Calculated results with some random noise added

[approximate HSE06] monoclinic HfO2, complex of scandium in place of one hafnium atom and a W_Hf substitution (remark: the host may rearrange around Sc_Hf(+1)): complex binding energy with E_F at the host's own trapped hole's level = 0.14 eV
[approximate HSE06] α-quartz SiO2, single S atom replacing O adjacent to a vacancy left by a missing Si atom (remark: the host may rearrange around v_Si(-2)): association energy for S_O(0) + v_Si(-2) → S_O–v_Si(-2) = 4.52 eV